Estimated by a model fitted to DFT

- platinum silicide (100) [Pnma]/tantalum(110) [Im-3m] interface: ML-predicted r2SCAN+rVV10 interface separation energy 4.22 J m⁻²
- arsenic telluride (001) [C2/m]/scandium oxysulfide (0001) [P63/mmc] interface: ML-predicted r2SCAN+rVV10 interface separation energy 0.28 J m⁻²
- Hf3Te2(001) [I4/mmm]/silver bromide (100) [Fm-3m] interface: ML-predicted r2SCAN+rVV10 (remark: this method failed a lab check: work of separation) interface separation energy 0.38 J m⁻²
- SrSn2As2(0001) [R-3m]/BaAg5(0001) [P6/mmm] interface: ML-predicted r2SCAN+rVV10 interface separation energy 1.02 J m⁻²
- ThGe(100) [Fm-3m]/titanium monoxide (201) [C2/m] interface: ML-predicted r2SCAN+rVV10 interface separation energy 2.11 J m⁻²
- Im-3m Li(100) on I4/mcm Ir3Si(110): ML-predicted r2SCAN+rVV10 interface separation energy 3.55 J m⁻²
- rhodium monotelluride (10-10) [P63/mmc]/lead sulfide (110) [Fm-3m] interface: ML-predicted r2SCAN+rVV10 (remark: this method failed a lab check: work of separation) interface separation energy 0.71 J m⁻²
- Cmmm Nb5B6(010) on Immm LiC(101): ML-predicted r2SCAN+rVV10 (remark: this method failed a lab check: work of separation) interface separation energy 2.48 J m⁻²
- CaAg(010) [Cmcm]/Cu2CdSiS4(110) [Pmn21] interface: ML-predicted r2SCAN+rVV10 (remark: this method failed a lab check: work of separation) interface separation energy 1.18 J m⁻²
- P63/mmc Zr2InN(10-10) on P-3m1 ZrS2(0001): ML-predicted r2SCAN+rVV10 (remark: this method failed a lab check: work of separation) interface separation energy 1.28 J m⁻²
- copper germanide (001) [Pmmn]/yttrium disilicide (101) [I41/amd] interface: ML-predicted r2SCAN+rVV10 interface separation energy 2.22 J m⁻²
- lithium phosphate (110) with a lead(001) overlayer: ML-predicted r2SCAN+rVV10 (remark: this method failed a lab check: a work of adhesion's change between two substrates) work of interfacial separation per unit area 0.29 J m⁻²
- P4/mmm TiAl(101) on Pm-3n Mo3Si(100): ML-predicted r2SCAN+rVV10 interface separation energy 4.08 J m⁻²
- scandium trialuminide (110) [Pm-3m]/InGaO3(11-20) [P63/mmc] interface: ML-predicted r2SCAN+rVV10 (remark: this method failed a lab check: work of separation) interface separation energy 2.67 J m⁻²
- ZrRh3(111) [Pm-3m]/InSbS3(001) [Pnma] interface: ML-predicted r2SCAN+rVV10 (remark: this method failed a lab check: work of separation) interface separation energy 2.15 J m⁻²
- copper monotelluride (001) [Pmmn]/gallium(II) sulfide (0001) [P63/mmc] interface: ML-predicted r2SCAN+rVV10 (remark: this method failed a lab check: work of separation) interface separation energy 0.27 J m⁻²